Properties predicted by machine learning for known or invented materials (not calculations).

calomel (mercurous chloride)
functional: ML-r2SCAN+rVV10 shifted to the HSE06 gap
double refraction at long wavelengths: 0.62

Rb2Mo5O16 in C2/c, No. 15
functional: ML-r2SCAN shifted to the HSE06 gap
double refraction at long wavelengths: 0.079

hafnium pyrophosphate in P21, No. 4
functional: ML-r2SCAN shifted to the HSE06 gap
double refraction at long wavelengths: 0.0180

K2NpBr4Cl2 in Pmc21, No. 26
functional: ML-r2SCAN+rVV10 shifted to the HSE06 gap
double refraction at long wavelengths: 0.0261

C12H8B2Br2O2 in P21/c
functional: ML-r2SCAN+rVV10 shifted to the HSE06 gap
double refraction at long wavelengths: 0.41

C19H25NO8 in P1, No. 1
functional: ML-r2SCAN+rVV10 shifted to the HSE06 gap
double refraction at long wavelengths: 0.177

Fr3Bi5Ag2S10 in Pnnm, No. 58
functional: ML-r2SCAN+rVV10 shifted to the HSE06 gap
double refraction at long wavelengths: 0.151

Rb2Ag2ZrSe2S2 in C2, No. 5
functional: ML-r2SCAN+rVV10 shifted to the HSE06 gap
double refraction at long wavelengths: 0.066

Tl2USn2S6 in C2/m, No. 12
functional: ML-r2SCAN+rVV10 shifted to the HSE06 gap
double refraction at long wavelengths: 0.30

Y2Mg2B2N5Cl in R-3m, No. 166
functional: ML-r2SCAN shifted to the HSE06 gap
double refraction at long wavelengths: 0.101

CaSn3Se4 in Pm
functional: ML-r2SCAN+rVV10 shifted to the HSE06 gap
double refraction at long wavelengths: 0.44

Te14H13NO7 in P21
functional: ML-r2SCAN+rVV10 shifted to the HSE06 gap
double refraction at long wavelengths: 0.36

Co3Pd2O9 in P-1, No. 2
functional: ML-r2SCAN shifted to the HSE06 gap
double refraction at long wavelengths: 0.257

Sc2Ba2S7 in P-1
functional: ML-r2SCAN+U shifted to the HSE06 gap
double refraction at long wavelengths: 0.161

CsLi6BiO6 in R-3m, No. 166
functional: ML-r2SCAN shifted to the HSE06 gap
double refraction at long wavelengths: 0.036

K2Li4Co2O5 in P42/mnm, No. 136
functional: ML-r2SCAN+U shifted to the HSE06 gap
double refraction at long wavelengths: 0.0132